Machine-learning estimates, not calculations

Calculations on cubic V$_3$Ge(110) grown on fluorite-type PtIn$_2$(110) with ML-estimated r²SCAN+rVV10 yield a work of separation W$_{sep}$ of 3.3 J m⁻².
With ML-estimated r²SCAN+rVV10, we obtain for hexagonal AuSn(10$\bar{1}$0) grown on cubic Rb$_2$TeCl$_6$(110) (remark: this method failed a lab check: work of separation) a work of separation W$_{sep}$ of 0.3 J m⁻².
Calculations on perovskite Ti$_3$AlN(110) grown on hexagonal VB$_2$(10$\bar{1}$2) with ML-estimated r²SCAN+rVV10 yield a work of separation W$_{sep}$ of 5.1 J m⁻².
With ML-estimated r²SCAN+rVV10, we obtain for P63/mmc Tc(0001) on I-42d AgInS2(110) (remark: this method failed a lab check: work of separation) a work of separation W$_{sep}$ of 2.2 J m⁻².
Calculations on cubic LaRh$_2$(110) grown on hexagonal FeSn(10$\bar{1}$0) with ML-estimated r²SCAN+rVV10 yield a work of separation W$_{sep}$ of 2.8 J m⁻².
With ML-estimated r²SCAN+rVV10, we obtain for A15 W(110) grown on matlockite-type PbBrF(001) (remark: this method failed a lab check: work of separation) a work of separation W$_{sep}$ of 0.9 J m⁻².
Calculations on Fe2P-type Pd$_2$Si(11$\bar{2}$1) grown on monoclinic Pt$_3$Si(11$\bar{1}$) with ML-estimated r²SCAN+rVV10 yield a work of separation W$_{sep}$ of 3.2 J m⁻².
Calculations on orthorhombic Y$_3$Ge$_4$(001) grown on AlB2-type ThNi$_2$(10$\bar{1}$1) with ML-estimated r²SCAN+rVV10 yield a work of separation W$_{sep}$ of 2.7 J m⁻².
With ML-estimated r²SCAN+rVV10, we obtain for Fd-3m ZrMo2(100) on P4/nmm SnO(001) (remark: this method failed a lab check: work of separation) a work of separation W$_{sep}$ of 1.6 J m⁻².
With ML-estimated r²SCAN+rVV10, we obtain for the RuB$_2$(210) (ruthenium diboride structure)–CuAu(101) interface (remark: this method has passed no lab check, and failed one on pairs that react) a work of separation W$_{sep}$ of 2.8 J m⁻².
With ML-estimated r²SCAN+rVV10, we obtain for L12 NbRh$_3$(111) grown on face-centered cubic Rh(110) a work of separation W$_{sep}$ of 4.5 J m⁻².
Calculations on orthorhombic CoB(001) grown on tetragonal NiSi$_3$P$_4$(102) with ML-estimated r²SCAN+rVV10 (remark: this method failed a lab check: work of separation) yield a work of separation W$_{sep}$ of 3.1 J m⁻².
Calculations on Pm-3m PrMg(110) on P63/mmc Ti(10-11) with ML-estimated r²SCAN+rVV10 yield a work of separation W$_{sep}$ of 2.5 J m⁻².
With ML-estimated r²SCAN+rVV10, we obtain for Pu2C3-type Y$_2$C$_3$(110) grown on orthorhombic LaInO$_3$(100) (remark: this method failed a lab check: work of separation) a work of separation W$_{sep}$ of 3 J m⁻².
Calculations on α-Al(111) grown on face-centered cubic Ag(110) with ML-estimated r²SCAN+rVV10 yield a work of separation W$_{sep}$ of 1.8 J m⁻².
Calculations on cubic LaPb$_3$(110) grown on tetragonal CdSnAs$_2$(110) with ML-estimated r²SCAN+rVV10 (remark: this method failed a lab check: work of separation) yield a work of separation W$_{sep}$ of 1.1 J m⁻².
Calculations on face-centered cubic Rh(111) grown on hexagonal Ti$_2$InN(0001) with ML-estimated r²SCAN+rVV10 yield a work of separation W$_{sep}$ of 6.1 J m⁻².
Calculations on cubic ScSb(100) grown on orthorhombic ScGe$_2$(010) with ML-estimated r²SCAN+rVV10 yield a work of separation W$_{sep}$ of 1.4 J m⁻².
With ML-estimated r²SCAN+rVV10, we obtain for face-centered cubic Ag(110) grown on cubic ZrRu(110) a work of separation W$_{sep}$ of 2.8 J m⁻².
With ML-estimated r²SCAN+rVV10, we obtain for the ZrSi(111) (FeB structure)–Ir(001) interface (remark: this method has passed no lab check, and failed one on pairs that react) a work of separation W$_{sep}$ of 5 J m⁻².
With ML-estimated r²SCAN+rVV10, we obtain for P21/m NbSe3(001) on Pa-3 CuS2(110) a work of separation W$_{sep}$ of 0.5 J m⁻².
With ML-estimated r²SCAN+rVV10, we obtain for Pnnm Zr2Se(100) on Cmmm Nb5B6(010) a work of separation W$_{sep}$ of 2.8 J m⁻².
Calculations on monoclinic Nb$_2$Se(001) grown on orthorhombic FeSe$_2$(010) with ML-estimated r²SCAN+rVV10 (remark: this method failed a lab check: work of separation) yield a work of separation W$_{sep}$ of 0.8 J m⁻².
With ML-estimated r²SCAN+rVV10, we obtain for cubic PtSn$_2$(111) grown on cubic HfRu(111) a work of separation W$_{sep}$ of 3.8 J m⁻².
Calculations on FeSi-type PdGa(100) grown on trigonal Pr$_2$O$_2$S(0001) with ML-estimated r²SCAN+rVV10 (remark: this method failed a lab check: work of separation) yield a work of separation W$_{sep}$ of 1 J m⁻².
Calculations on P-3m1 PdTe2(0001) on R-3c Fe2O3(01-12) with ML-estimated r²SCAN+rVV10 (remark: this method failed a lab check: work of separation) yield a work of separation W$_{sep}$ of 0.5 J m⁻².
With ML-estimated r²SCAN+rVV10, we obtain for bcc Cs(100) grown on hexagonal WC(10$\bar{1}$0) a work of separation W$_{sep}$ of 1 J m⁻².
With ML-estimated r²SCAN+rVV10, we obtain for α-Ga(100) grown on orthorhombic LaRh(111) a work of separation W$_{sep}$ of 2.3 J m⁻².
With ML-estimated r²SCAN+rVV10, we obtain for α-Co$_2$Si(001) grown on hexagonal Ru(0001) a work of separation W$_{sep}$ of 4.6 J m⁻².
With ML-estimated r²SCAN+rVV10, we obtain for hexagonal AuSn(10$\bar{1}$0) grown on hexagonal Zr(10$\bar{1}$0) a work of separation W$_{sep}$ of 2.8 J m⁻².
With ML-estimated r²SCAN+rVV10, we obtain for α-Ta(111) grown on tetragonal Ni$_2$B(110) a work of separation W$_{sep}$ of 5 J m⁻².
With ML-estimated r²SCAN+rVV10, we obtain for orthorhombic CaBr$_2$(110) grown on monoclinic LaTaO$_4$(001) a work of separation W$_{sep}$ of 0.6 J m⁻².